Estimates for ideal, clean interfaces

Pbam Y4C5(010)/R-3m Sb(0001) by surrogate r2SCAN+rVV10 -> work of separation 1.3 J m⁻²
P-3m1 MgBr2(0001) on R-3m NaScO2(10-14) by surrogate r2SCAN+rVV10 -> work of separation 0.23 J m⁻²
R-3m Sb(0001)/P4bm Ba2TiSi2O8(100) by surrogate r2SCAN+rVV10 (remark: this method failed a lab check: work of separation) -> work of separation 0.31 J m⁻²
Fm-3m Ag(100)/P2_1/c TaON(11-1) by surrogate r2SCAN+rVV10 (remark: this method failed a lab check: work of separation) -> work of separation 1.03 J m⁻²
P-62m TaN(11-20)/I4/mcm SrS2(001) by surrogate r2SCAN+rVV10 (remark: this method failed a lab check: work of separation) -> work of separation 0.51 J m⁻²
Pm-3m BaZrO3(100)/P4/nmm BiOI(001) by surrogate r2SCAN+rVV10 -> work of separation 0.43 J m⁻²
I4/mmm In(101)/P2_13 PtAl(111) by surrogate r2SCAN+rVV10 -> work of separation 2.54 J m⁻²
Ir(001)/B-terminated aluminium diboride-structured MgB2(10−14) interface by surrogate r2SCAN+rVV10 (remark: this method has passed no lab check, and failed one on pairs that react) -> work of separation 4.21 J m⁻²
I4/mcm W2B(101) on Fm-3m Li3Sb(100) by surrogate r2SCAN+rVV10 (remark: this method failed a lab check: work of separation) -> work of separation 2.41 J m⁻²
P6/mmm YGa2(11-20)/I4/mmm Ba3In2O6(001) by surrogate r2SCAN+rVV10 (remark: this method failed a lab check: work of separation) -> work of separation 1.35 J m⁻²
Pnnm CuSe2(010)/C2/m BiSe2(100) by surrogate r2SCAN+rVV10 (remark: this method failed a lab check: work of separation) -> work of separation 0.38 J m⁻²
Pt(111)/anti-anatase-structured Mo2N(100) interface by surrogate r2SCAN+rVV10 (remark: this method has passed no lab check, and failed one on pairs that react) -> work of separation 4.01 J m⁻²
Pmmn Cu3Al(021)/I4_1/amd Mg2NF(100) by surrogate r2SCAN+rVV10 (remark: this method failed a lab check: work of separation) -> work of separation 1.51 J m⁻²
P63/mmc Hf2S(10-12) on P-62m Pd2Si(10-10) by surrogate r2SCAN+rVV10 -> work of separation 3.97 J m⁻²
Pb(111) on ZnGa2O4(001) (spinel structure) by surrogate r2SCAN+rVV10 (remark: this method failed a lab check: a work of adhesion's change between two substrates) -> work of separation 0.83 J m⁻²
P63/mmc Tl(10-11) on R-3 CaSnO3(10-14) by surrogate r2SCAN+rVV10 (remark: this method failed a lab check: work of separation) -> work of separation 0.61 J m⁻²
Fm-3m Ni(110)/Fd-3m Bi2Ru2O7(110) by surrogate r2SCAN+rVV10 -> work of separation 2.41 J m⁻²
W(110)/SiC(110) (zinc blende type) interface by surrogate r2SCAN+rVV10 (remark: this method failed its lab check) -> work of separation 4.02 J m⁻²
Fm-3m TbTe(100) on I4/mmm PbF4(001) by surrogate r2SCAN+rVV10 (remark: this method failed a lab check: work of separation) -> work of separation 5.09 J m⁻²
P2_13 CoSi(110)/Fm-3m ZrO2(110) by surrogate r2SCAN+rVV10 (remark: this method failed a lab check: work of separation) -> work of separation 1.5 J m⁻²
Cmce Ga(100)/Pm-3m PrHg(100) by surrogate r2SCAN+rVV10 -> work of separation 2.44 J m⁻²
P4/mmm TiAl(001) on Fm-3m Pb(111) by surrogate r2SCAN+rVV10 -> work of separation 2.61 J m⁻²
Ti(0001) on YF3(010) (β-YF3 structure) by surrogate r2SCAN+rVV10 (remark: this method failed a lab check: a work of adhesion's change between two substrates) -> work of separation 0.93 J m⁻²
P4/mmm CoPt(101) on Im-3m Ta(100) by surrogate r2SCAN+rVV10 -> work of separation 4.75 J m⁻²
Fm-3m Au(100)/Pm-3m SrTl(110) by surrogate r2SCAN+rVV10 -> work of separation 2.3 J m⁻²
P6_3/m Nb3Te4(10-10)/Pnma GeSe(001) by surrogate r2SCAN+rVV10 (remark: this method failed a lab check: work of separation) -> work of separation 0.89 J m⁻²
P6_3/mcm Hf5Al3N(10-10)/Pm-3n Mo3Ge(110) by surrogate r2SCAN+rVV10 -> work of separation 4.34 J m⁻²
P-31m Ta2N(0001) on P-6m2 ZrTe(10-11) by surrogate r2SCAN+rVV10 -> work of separation 3.48 J m⁻²
P6_3/mmc Sr(0001)/P6_3/mmc Mg(10-11) by surrogate r2SCAN+rVV10 -> work of separation 1.11 J m⁻²
P4_2/mnm MoO2(001)/C2/m Nb2Se(001) by surrogate r2SCAN+rVV10 -> work of separation 1.56 J m⁻²
P6/mmm LaGa2(10-12)/Pm-3m VTc(110) by surrogate r2SCAN+rVV10 -> work of separation 3.28 J m⁻²
P-3m1 MgAl2C2(0001)/P4/nmm PrOI(001) by surrogate r2SCAN+rVV10 -> work of separation 0.25 J m⁻²